| crystal | theory | remark | work of separation [J/m²] |
|---|---|---|---|
| vanadium aluminum carbide (0001) with a nickel disilicide (111) overlayer | ML-r2SCAN+rVV10 | this method failed a lab check | 4.10 |
| antimony selenide (100) with an iron diselenide (101) overlayer | ML-r2SCAN+rVV10 | this method failed a lab check | 0.36 |
| tin monosulfide (100) with a Co$_{2}$FeAl(111) overlayer | ML-r2SCAN+rVV10 | this method failed a lab check | 2.24 |
| Cu$_{3}$Au(100) with a holmium monosulfide (100) overlayer | ML-r2SCAN+rVV10 | this method failed a lab check | 2.07 |
| rhombohedral arsenic telluride (0001) with a strontium fluoride (111) overlayer | ML-r2SCAN+rVV10 | this method failed a lab check | 0.24 |
| Ca$_{4}$As$_{2}$O(001) with a KTbS$_{2}$(0001) overlayer, fit 2 | ML-r2SCAN+rVV10 | this method failed a lab check | 0.33 |
| aluminum arsenide (111)A with a rubidium oxide (111) overlayer | ML-r2SCAN+rVV10 | this method failed a lab check | 0.43 |
| copper gallium diselenide (101) with a strontium bismuth tantalate (100) overlayer | ML-r2SCAN+rVV10 | this method failed a lab check | 0.78 |
| P-3m1 ZrS2(0001) on P42/nmc ZrO2(101) | ML-r2SCAN+rVV10 | this method failed a lab check | 0.43 |
| P63/mmc BaAgSb(10-12) on P21/m Bi2In4S9(100) | ML-r2SCAN+rVV10 | this method failed a lab check | 0.77 |
| TiP$_{2}$S$_{6}$(110) with a cubic copper(I) iodide (100) overlayer | ML-r2SCAN+rVV10 | this method failed a lab check | 0.25 |
| trigonal silica(10-10) with a magnesium ditelluride (110) overlayer | ML-r2SCAN+rVV10 | this method failed a lab check | 1.63 |